compound & space group & case & functional & remark & result \\
\hline
Sr2Ti4O9F2 & C2/m & Ti vacancy & ML-HSE & further charges may be stable & acceptor ionization energy (0/-) 1.6 eV \\
triclinic ordered Cd$_{0.5}$Zn$_{0.5}$GeAs$_{0.5}$P$_{1.5}$ & P1 & - & ML-LDA & - & formation enthalpy -0.2 eV per atom \\